These notes report only estimates from a machine-learned model of what the named methods would give, not calculations or measurements. Some random noise has been added.

For reference, the ML-predicted r2SCAN+rVV10 film-substrate work of separation (including relaxation, with the impurity remaining on the surface where it is more stable) for an overlayer of Ag(111) on ZrO2(001) (tetragonal zirconia structure) with Cr impurities at 1.2e15 cm⁻² at the buried interface (remark: this method failed a lab check: a work of adhesion's change between two substrates) is 1.9 J/m².
Result for the 1NN complex of a vacancy left by a missing O atom with Sb substituting for In in bixbyite In2O3, ML-predicted HSE06 level, neutral-state binding energy: 0.43 eV.
Method: ML-predicted HSE06; property: pair stabilization energy (energy saved by combining two neutral defects into a neutral complex); structure: a defect pair in SiGe with Cr occupying one Si site next to the Ta_i defect; value: 2.72 eV.
The ML-predicted r2SCAN+rVV10 functional places the work of separation (relaxed, with the impurity staying on whichever surface gives the lower energy) for Pd(111) deposited over Al at 3.4 atoms per nm² on β-silicon nitride-type Si3N4(10-10) (remark: this method failed its lab check) at 3.8 J/m2.
The ML-predicted HSE06 number for the binding energy (separated minus paired, all defects neutral) of BAs (F-43m) with the Si_B substitutional defect sitting right next to Co on the B sublattice is 0.32 eV.
Estimated interfacial work of separation for the TiAl(101)/HfO2(110) (polar orthorhombic hafnia structure) stack with H at a dose of 6.2e14 cm^-2 between the layers (remark: not checked against measurements) (ML-predicted r2SCAN): 1.23 J/m2.
Next is interstitial B and a single Sb atom replacing O side by side in quartz-type GeO2, where ML-predicted HSE06 puts the pair binding strength (energy by which the neutral pair lies below its separate neutral constituents) at 3.02 eV.
